| Formula | Space group | Theory | B0 [GPa] |
|---|---|---|---|
| Al1 Se4 Ta1 | I4̄, No. 82 | ML-r²SCAN+rVV10 | 16.5 |
| Cr-Rh-Pt compound Cr₂RhPt₉ | P4/mmm, No. 123 | ML-r²SCAN | 246 |